Ca$_2$Y$_2$Ni$_{16}$CN$_3$ (space group I4/mmm, no. 139) | ML-DFT-r2SCAN | formation energy -0.32 eV/atom
CrN (100) contacted by Cu (110) | ML-r2SCAN+rVV10 with HSE06 band edges (remark: this method failed a lab check) | E$_c$ − E$_F$ at the interface 0.40 eV
non-crystalline Si$_{31.1}$Y$_{1.4}$Sc$_{1.4}$O$_{66.2}$ | ML-DFT-HSE06 (remark: a learned potential made the glass) | estimated gap with tail states 6.24 eV
Na$_8$SnGe$_6$O$_{18}$ (space group R$\bar{3}$m, no. 166) | ML-DFT-r2SCAN | bulk elastic modulus 125 GPa
non-crystalline Ta$_{24.3}$Zr$_5$O$_{70.7}$ | ML-r2SCAN+rVV10 (remark: a learned potential made the glass) | mass per unit volume 7.27 g/cm3
Zn$_3$Te$_2$S (space group Cmc2$_1$, no. 36) | ML-HSE06+D3 | formation energy -0.66 eV/atom
InGe$_7$ (space group P$\bar{4}$3m, no. 215), (1 1 0) slab | ML-r2SCAN+rVV10 | γ$_{surf}$ 0.97 J/m2
C$_2$H$_{18}$MgN$_2$O$_{12}$S$_2$ (space group P$\bar{1}$, no. 2) | ML-DFT-r2SCAN | ε$_∞$ (r2SCAN) 2.33
Ru3Pt3Ga10 (space group P-4n2) | ML-DFT-r2SCAN | shear modulus μ 72 GPa
Ni7Fe22O40 (space group P-1), (110) surface, from the bulk band edges | ML-DFT-HSE06 | valence band maximum below the vacuum level 6.48 eV
interface between Bi (0001) and orthorhombic perovskite-type CaTiO$_3$ (100) | ML-r2SCAN+rVV10 with HSE06 band edges | E$_c$ − E$_F$ at the interface 0.49 eV
Sr$_3$In$_2$Ga$_3$ (space group P$\bar{6}$m2, no. 187) | ML-DFT-r2SCAN | Drude plasma frequency 3.00 eV
PtSb$_2$S$_4$ (space group I4cm, no. 108) | ML-r2SCAN+rVV10 | shear modulus μ 18.4 GPa
Ra$_2$Ga$_2$Se$_5$ (space group Pbca, no. 61) | ML-r2SCAN+rVV10 | formation energy -1.48 eV/atom
BaLi$_4$Tl$_4$CuF$_{12}$ (space group Cm, no. 8) | ML-r2SCAN+U | electron effective mass m* 22.5 m_e
RbNbTeO$_6$ (space group P312, no. 149), neutral O vacancy defect, O-rich | ML-DFT-HSE06 | formation enthalpy 2.03 eV
Au2GeO3 (space group P212121) | ML-DFT-r2SCAN | shear modulus μ 14.5 GPa
PdBi$_2$/1L-MoS$_2$ | ML-r2SCAN+rVV10 | energy per unit area to separate the interface into unrelaxed slabs 0.37 J/m2
CdZnTe$_2$ (110) with an YSi overlayer | ML-DFT-r2SCAN | interfacial energy γ -0.23 J/m2
Cr2Ge2SbTe (space group P4mm) | ML-DFT-r2SCAN | bulk elastic modulus 72 GPa
non-crystalline Ge$_{30.3}$Sr$_{4.5}$O$_{65.2}$ | ML-r2SCAN+rVV10 (remark: a learned potential made the glass) | modulus of elasticity in tension 54 GPa
interface between Cu$_3$Au (111) and GeO$_2$ (0001) (quartz type) | ML-r2SCAN+rVV10 with HSE06 band edges | E$_c$ − E$_F$ at the interface 0.52 eV
FePtSb$_6$ (space group C2/m, no. 12) | ML-r2SCAN+rVV10 | shear modulus μ 63 GPa
Pt$_5$Cu$_4$Al (space group P3m1, no. 156) | ML-DFT-r2SCAN | Drude plasma frequency 6.12 eV
SrTeS3 (space group Pnma, no. 62), strontium-on-tellurium antisite, under the most favorable growth conditions for the defect | ML-r2SCAN+rVV10 with HSE06 band edges (remark: further charges may be stable) | midgap formation energy 1.84 eV
SnGeO4 (space group Cmmm), interstitial K | an ML model of the study of a defect (r2SCAN, against HSE06's band edges) (remark: further charges may be stable) | formation energy of the defect with the Fermi level at mid-gap, under growth conditions that favour it 6.71 eV
amorphous As10Ge6Te84 | ML-r2SCAN+D3 (remark: a learned potential made the glass) | formation energy E$_f$ 0.11 eV/atom
amorphous Si-Zr-O-N (cation ratio Si:Zr = 86:14, N/(N+O) = 0.95) | ML-r2SCAN+rVV10 (remark: a learned potential made the glass) | modulus of elasticity in tension 224 GPa
Ga$_2$AsP (100) [zincblende (110)] contacted by FeAl$_6$ (001), lattice match 3 | ML-r2SCAN+rVV10 with HSE06 band edges (remark: this method failed a lab check) | E$_c$ − E$_F$ at the interface 1.09 eV
CuMgMn$_4$O$_8$ (space group P1, no. 1), temp. 300 K | ML-r2SCAN+U | lattice thermal conductivity κ$_{pure}$ of isotopically pure material 9.1 W/mK
CaFe$_2$Mo$_5$ (space group I4/mmm, no. 139) | ML-DFT-r2SCAN | bulk elastic modulus 134 GPa
YSi on Ge(110) | ML-r2SCAN with HSE06 band edges (remark: this method failed a lab check) | E$_c$ − E$_F$ at the interface 0.56 eV